Machine-learning estimates, not calculations

With ML-HSE06, we obtain for a nearest-neighbor pair of a Mo atom occupying an Al site and a La atom occupying an Al site in α-Al2O3 in R-3c a complex binding energy, La_Al(0) + Mo_Al(-1) → La_Al–Mo_Al(-1) of 0.43 eV.

With ML-predicted HSE06, we obtain for the Mn-on-La substitution as a nearest neighbour of the As_Al substitutional defect in rhombohedral LaAlO3 a pair binding energy at total charge -2 of 0.55 eV.

With ML-HSE06, we obtain for Mg on the Ge sublattice as a nearest neighbour of Zn at a site normally held by Ge in rutile GeO2 a binding energy (positive if they attract) (between neutral defects) of 1.2 eV.

With ML-estimated HSE06, we obtain for Cd on Zr's site next to a vacancy of O in baddeleyite (ZrO2) a binding energy for Cd_Zr(-2) + v_O(+2) → Cd_Zr–v_O(0) of 1.67 eV.

Calculations on a single In atom replacing Zn as a nearest neighbour of one Ge atom in place of a host Zn atom in zinc-blende ZnSe with estimated HSE06 yield a pair binding energy at total charge +1 of 0.19 eV.

Calculations on the Cl_As-Y_Ga pair in zinc-blende GaAs in F-43m with estimated HSE06 yield a binding energy (Fermi level at the valence band's top) of 0.45 eV.

With surrogate HSE06, we obtain for molybdenum substituting for silicon next to an extra, interstitial nitrogen atom in 4H-SiC (remark: shallow levels aren't counted) a E_C − ε(+2/+1) of 2.95 eV.

Calculations on the K_Hf-Co_i complex in hafnon, HfSiO4 with ML-predicted HSE06 yield an energy released by the reaction K_Hf(-2) + Co_i(+2) → K_Hf–Co_i(0) of 2.78 eV.